# Predictions of a model fitted to DFT for real and hypothetical materials

[ML-r2SCAN+rVV10] Cr(110) contact to ML PdSe2: work of separation without relaxation = 4.90 J m-2
[ML-r2SCAN+rVV10] Re(10-10) contact to ML ZrS3: work of separation without relaxation = 4.91 J m-2
[ML-r2SCAN+rVV10] W(110) contact to ML WSi2N4: work of separation without relaxation = 0.42 J m-2
[ML-r2SCAN+rVV10] HfSiS contact to ML HfSe2: work of separation without relaxation = 0.27 J m-2
[ML-r2SCAN+rVV10] IrTe2 contact to ML MoSe2: work of separation without relaxation = 0.32 J m-2
[ML-r2SCAN+rVV10] monolayer PdS2 on HfSiS: work of separation without relaxation = 0.29 J m-2
[ML-r2SCAN+rVV10] In(101) contact to ML WSSe (Se side down): work of separation without relaxation = 0.40 J m-2
[ML-r2SCAN+rVV10] Co(10-10) contact to ML GaS: work of separation without relaxation = 0.86 J m-2
[ML-r2SCAN+rVV10] TiN(110) contact to ML MoS2: work of separation without relaxation = 1.31 J m-2
[ML-r2SCAN+rVV10] W(110) contact to ML α-In2Se3 (tetrahedral In down): work of separation without relaxation = 5.14 J m-2
[ML-r2SCAN+rVV10] Sn(100) contact to ML Bi2Te3: work of separation without relaxation = 0.40 J m-2
[ML-r2SCAN+rVV10] Ta2Se contact to ML GaSe: work of separation without relaxation = 0.28 J m-2